A fitted model's guesses for possibly hypothetical materials

- (110) orthorhombic Mn₅Ir₃ surface (Cmmm): ML-RPBE DFT (RPBE) adsorption energy for N* -0.62 eV
- junction between KₓAg₁₋ₓNbO₃ (x = 0.5) and YScO₃ on NdScO₃(001): an ML model of a dielectric-dependent hybrid + spin-orbit coupling (remark: this method failed a lab check) CBM of YScO₃ relative to K₀.₅Ag₀.₅NbO₃ 3.41 eV
- tetragonal La₃Cd₂B₂C₃ (I4/mmm), neutral La-site vacancy (VLa), La-rich: ML-r2SCAN formation energy E_f 3.80 eV
- orthorhombic SrZnO₂ (Pnma), substitutional Li on the Zn site (LiZn): ML-r2SCAN with HSE06 band edges (remark: further charges may be stable) trap level Et − Ev (0/-) 0.72 eV